Rough figures, taken from calculations and perturbed at random

Compound & Space group & Case & Method & Remark & Result \\
\hline
wurtzite gallium(III) nitride & - & C atom occupying a N lattice site paired with a Mn atom occupying a Ga lattice site & approximate DFT-HSE06 & - & pair binding energy (isolated defects minus complex) for (C$_{\mathrm{N}}$-Mn$_{\mathrm{Ga}}$) (q = -2) from C$_{\mathrm{N}}$ (q = -1) + Mn$_{\mathrm{Ga}}$ (q = -1) -0.77 eV \\
hexagonal La2O3 & P-3m1 & vacancy of La next to a vacancy of O & approximate DFT-HSE06 & - & pair binding energy (isolated defects minus complex) for (V$_{\mathrm{La}}$-V$_{\mathrm{O}}$) (q = -1) from V$_{\mathrm{La}}$ (q = -3) + V$_{\mathrm{O}}$ (q = +2) 1.34 eV \\
wurtzite ZnO & P63mc & Ga on Zn's site next to Li on Zn's site & approximate DFT-HSE06 & Li_Zn probably holds its hole too weakly here & pair binding energy (isolated defects minus complex) for (Ga$_{\mathrm{Zn}}$-Li$_{\mathrm{Zn}}$) (q = 0) from Ga$_{\mathrm{Zn}}$ (q = +1) + Li$_{\mathrm{Zn}}$ (q = -1) 0.38 eV \\
diamond cubic Si & Fd-3m & Se on Si's site next to interstitial Si & approximate DFT-HSE06 & Se_Si–Si_i(0) has rearranged away from the named sites & pair binding energy (isolated defects minus complex) for neutral pair from neutral constituents 3.36 eV \\
4H-carborundum & - & Si monovacancy paired with interstitial O & approximate DFT-HSE06 & v_Si–O_i(0) can rearrange into a lower defect; v_Si–O_i can rearrange into a lower defect; v_Si can rearrange into a lower defect & pair binding energy (isolated defects minus complex) for neutral pair from neutral constituents 3.36 eV \\
θ-aluminium oxide & - & F atom occupying an O lattice site paired with a Hf atom occupying an Al lattice site & approximate DFT-HSE06 & - & pair binding energy (isolated defects minus complex) for (F$_{\mathrm{O}}$-Hf$_{\mathrm{Al}}$) (q = +2) from F$_{\mathrm{O}}$ (q = +1) + Hf$_{\mathrm{Al}}$ (q = +1) -1.02 eV \\